These calculated values have been blurred a little, so none is exact

| compound | space group | case | theory | remark | result |
|---|---|---|---|---|---|
| 4H-silicon carbide | #186 | defect pair of antisite Si on the C sublattice and a Ga-on-Si substitution | approximate hybrid DFT (HSE06) | Ga_Si–Si_C can rearrange into a lower defect | charge-state transition level (−/0) referenced to the VBM 1.15 eV |
| zinc-blende GaAs | F-43m | Mg on Ga's site next to a vacancy of Ga | approximate hybrid DFT (HSE06) | Mg_Ga–v_Ga can rearrange into a lower defect; v_Ga can rearrange into a lower defect | binding energy Eb for EF = Ev + Eg/2 (positive = bound) -0.23 eV |